Formula	Space group	Theory	Bulk modulus B_0 [GPa]
ScNb2O5N	P2_1/c	ML-r²SCAN	205
Sr5Ca6Mn9S20	Pc	ML-r²SCAN	53
Ca2Pd6B	P4/mmm	ML-r²SCAN	120
La3AlCrS7	P21	ML-r²SCAN	60
ordered Na0.5Rb0.5SnP	P3m1	ML-r²SCAN	32.6
BaFe2(As2S7)2	C2/c	ML-r2SCAN+U	19.6
Hf3AgN	Cmcm	ML-r²SCAN	162
ZrTa2C2	Immm	ML-r²SCAN	226
CsNaUCl6	P-31c	ML-r2SCAN+U+rVV10	14.8
CsYScSi4Ni4	P4/mmm	ML-r²SCAN	55
CaCuW2O8	P-1	ML-r²SCAN	95
Sr7SbS5	Cmcm	ML-r2SCAN+rVV10	44.9
AlCr6Co3S12	C2/m	ML-r²SCAN	90
GaHgBi	Pnma	ML-r2SCAN+rVV10	39.5
Cd4MnFe4Al6S20	Pm	ML-r²SCAN	42.1
Cs5La2Sb3Cl5F15	Pbca	ML-r²SCAN	21.6